Every entry in this file is a machine-learned estimate of what the listed functional would return, not a calculated or measured result. Some random noise has been added.

ML-estimated HSE06 E_bind for neutral pair from neutral constituents (isolated defects minus complex) for Na in an interstitial position next to a F substitutional on Se (Na_i–F_Se) in ZnSe (zinc monoselenide): about 1.4 eV.
Our ML-estimated HSE06 estimate of the pair binding energy (positive if bound) for neutral defects for a pair made of an As vacancy and a substitutional Hf impurity at the Ga site in GaAs (gallium arsenide) is 1.56 eV.
For the nickel–nickel complex (Ni_B–Ni_B) in h-boron nitride, the ML-estimated HSE06 binding energy Eb (isolated defects minus complex) for neutral defects is 1.4 eV.
According to ML-estimated HSE06, the binding energy E_b (neutral pair from neutral constituents, positive means attraction) for the Ag_Zr–Sc_Zr pair in ordered Hf0.5Zr0.5O2 (Pc, ordered mixed crystal) equals -0.04 eV.
ML-estimated HSE06 predicts the binding energy (positive if they attract) (between neutral defects) for an interstitial Al atom next to an interstitial F atom (Al$_{\mathrm{i}}$–F$_{\mathrm{i}}$) in CuAu-type InGaAs$_{2}$ (ordered arrangement of the alloy atoms) to be 1.8 eV.
This section concerns the P–Se complex (PO–SeO) in hexagonal La2O3, whose association energy for neutral defects (energy released on pairing) in ML-estimated HSE06 is -0.98 eV.
Q: What is the ML-estimated HSE06 binding energy (positive if they attract) (between neutral defects) for a nearest-neighbor V(Hf)–Sr(Hf) pair in ordered Hf₀.₅Zr₀.₅O₂ (Pc, an ordered alloy)? A: 0.4 eV.
Entry for a vacancy of Sn next to Ni on Sn's site in rutile SnO2 (P42/mnm): ML-estimated HSE06 pairing energy (neutral defects, > 0 is attractive) = about 0.62 eV.
According to ML-estimated HSE06, the E$_b$ for neutral defects (positive means attraction) for the (Ti$_\text{Ga}$–C$_\text{i}$) defect complex in zinc-blende GaSb equals 2.1 eV.
Next is a H substitutional on O complexed with a Ca substitutional on Al in alpha-aluminum oxide (R-3c), where ML-estimated HSE06 puts the binding energy (positive if they attract) (between neutral defects) at 1.9 eV.
For a nearest-neighbor Ba_Ga–V_Ga pair in monoclinic gallium(III) oxide, ML-estimated HSE06 gives the E_bind (energy released on pairing) for neutral defects as 3.42 eV.
We consider a Ru–Mo defect pair (Ru_i–Mo_Sc) in cubic scandium sesquioxide (Ia-3), for which the ML-estimated HSE06 binding energy of the complex (neutral pair from neutral constituents, isolated defects minus complex) is about 0.9 eV.
Turning to B on Hf's site next to interstitial Au in HfSiO4 (I41/amd), the ML-estimated HSE06 binding energy E_b for neutral pair from neutral constituents (positive if bound) amounts to 4.6 eV.
In this work, the binding energy (positive if they attract) (between neutral defects) for Be on Mg's site next to interstitial Li in MgO (Fm-3m) at the ML-estimated HSE06 level is about 2.7 eV.
The ML-estimated HSE06 association energy for neutral defects (positive = bound) for the (Mg_Be–Cl_i) defect complex in wurtzite beryllium monoxide is 1.3 eV.
Entry for Sr on In's site next to interstitial Ta in zinc-blende InP (F-43m): ML-estimated HSE06 binding energy (positive if they attract) (between neutral defects) = about 1.88 eV.
